Estimates for ideal, clean interfaces

Calculations on ZrB12 (100) [Fm-3m] on CaZnF4 (001) [I4_1/a] with ML-predicted r2SCAN+rVV10 (remark: this method failed a lab check: work of separation) yield an interfacial work of separation of 1.26 J/m^2. Calculations on Co2MnSi (110) [Fm-3m] on Ta3Al2C (110) [P4_132] with ML-predicted r2SCAN+rVV10 yield an interfacial work of separation of 3.83 J/m^2. With ML-predicted r2SCAN+rVV10, we obtain for P63/mmc Mg(0001) on C2 Ni5Ge3(100) an interfacial work of separation of 2.44 J/m^2. Calculations on Ge (111) [Fd-3m] on Cs2PtCl6 (111) [Fm-3m] with ML-predicted r2SCAN+rVV10 yield an interfacial work of separation of 0.46 J/m^2. With ML-predicted r2SCAN+rVV10, we obtain for FeAl3Si2 (001) [Pbcn] on SrHBr (001) [P4/nmm] (remark: this method failed a lab check: work of separation) an interfacial work of separation of 0.32 J/m^2. Calculations on Mo (100) [Im-3m] on TiAlN2 (001) [P4/mmm] [rock salt (100)] with ML-predicted r2SCAN+rVV10 yield an interfacial work of separation of 3.19 J/m^2. With ML-predicted r2SCAN+rVV10, we obtain for ZrW2 (100) [Fd-3m] on Pt (110) [Fm-3m] an interfacial work of separation of 6.47 J/m^2. Calculations on Pt2Si (100) [I4/mmm] on Ni (110) [Fm-3m] with ML-predicted r2SCAN+rVV10 yield an interfacial work of separation of 3.57 J/m^2. With ML-predicted r2SCAN+rVV10, we obtain for I4/mmm ZrH2(101) on I4/mmm La2BiO2(103) an interfacial work of separation of 1.15 J/m^2. Calculations on Pm-3m KMgH3(110) on Pnnm OsAs2(010) with ML-predicted r2SCAN+rVV10 yield an interfacial work of separation of 1.72 J/m^2. Calculations on SiTe2 (10-10) [P-3m1] on SrAgP (0001) [P6_3/mmc] with ML-predicted r2SCAN+rVV10 (remark: this method failed a lab check: work of separation) yield an interfacial work of separation of 1.13 J/m^2. With ML-predicted r2SCAN+rVV10, we obtain for Ga (111) [Cmce] on MgF2 (100) [P4_2/mnm] (remark: this method failed a lab check: work of separation) an interfacial work of separation of 0.33 J/m^2. With ML-predicted r2SCAN+rVV10, we obtain for Cmcm ZrSi2(010) on Fm-3m PbS(100) (remark: this method failed a lab check: work of separation) an interfacial work of separation of 1.77 J/m^2. Calculations on WC (10-10) [P-6m2] on ThNi2 (10-10) [P6/mmm] with ML-predicted r2SCAN+rVV10 yield an interfacial work of separation of 4.55 J/m^2. Calculations on the YF3 (001)–Cr (110) interface with ML-predicted r2SCAN+rVV10 (remark: this method failed a lab check: a work of adhesion's change between two substrates) yield an interfacial work of separation of 0.94 J/m^2. Calculations on ZrRu (100) [Pm-3m] on NaRhO2 (10-14) [R-3m] with ML-predicted r2SCAN+rVV10 (remark: this method failed a lab check: work of separation) yield an interfacial work of separation of 4.44 J/m^2. Calculations on Fm-3m PbSe(100) on C2/m SrBi2O4(100) with ML-predicted r2SCAN+rVV10 yield an interfacial work of separation of 0.32 J/m^2. Calculations on Pm-3m LiTl(100) on P21/c Ag2SiS3(001) with ML-predicted r2SCAN+rVV10 (remark: this method failed a lab check: work of separation) yield an interfacial work of separation of 1.14 J/m^2. Calculations on Os (10-10) [P6_3/mmc] on NdCd (100) [Pm-3m] with ML-predicted r2SCAN+rVV10 yield an interfacial work of separation of 3.96 J/m^2. Calculations on InGaAs2 (100) [P-4m2] [zincblende (110)] on Ca2Nb2O7 (110) [Fd-3m] with ML-predicted r2SCAN+rVV10 yield an interfacial work of separation of 0.48 J/m^2. With ML-predicted r2SCAN+rVV10, we obtain for I4/mmm In(110) on P63mc CdSe(11-20) (remark: this method failed a lab check: work of separation) an interfacial work of separation of 0.47 J/m^2. With ML-predicted r2SCAN+rVV10, we obtain for Ba3SnO (111) [Pm-3m] on Ti (0001) [P6_3/mmc] an interfacial work of separation of 2.34 J/m^2. Calculations on P63/mmc Cr2AlC(10-10) on Cmcm ScSi(010) with ML-predicted r2SCAN+rVV10 yield an interfacial work of separation of 1.79 J/m^2. Calculations on the TiB (210)–Ce (001) interface with ML-predicted r2SCAN+rVV10 (remark: this method has passed no lab check, and failed one on pairs that react) yield an interfacial work of separation of 3 J/m^2. With ML-predicted r2SCAN+rVV10, we obtain for P6/mmm LaGa2(10-11) on Pnma GaO2H(100) (remark: this method failed a lab check: work of separation) an interfacial work of separation of 0.8 J/m^2. With ML-predicted r2SCAN+rVV10, we obtain for Ir (111) [Fm-3m] on MnF2 (110) [P4_2/mnm] (remark: this method failed a lab check: work of separation) an interfacial work of separation of 0.74 J/m^2. Calculations on Pnma IrSi(011) on C2/c Ta2O5(100) with ML-predicted r2SCAN+rVV10 (remark: this method failed a lab check: work of separation) yield an interfacial work of separation of 1.27 J/m^2. With ML-predicted r2SCAN+rVV10, we obtain for ZrSiO4 (100) [I4_1/amd] on ScNiBi (110) [F-43m] an interfacial work of separation of 1.75 J/m^2. Calculations on Pd4Se (110) [P-42_1c] on K2Se (110) [Fm-3m] with ML-predicted r2SCAN+rVV10 (remark: this method failed a lab check: work of separation) yield an interfacial work of separation of 1.3 J/m^2. Calculations on MgAg (100) [Pm-3m] on YRh2 (100) [Fd-3m] with ML-predicted r2SCAN+rVV10 yield an interfacial work of separation of 2.58 J/m^2. With ML-predicted r2SCAN+rVV10, we obtain for TiPtGe (100) [F-43m] on KSmS2 (10-14) [R-3m] an interfacial work of separation of 1.32 J/m^2. Calculations on ThS2 (001) [Pnma] on Si2N2O (110) [Cmc2_1] with ML-predicted r2SCAN+rVV10 yield an interfacial work of separation of 1.36 J/m^2.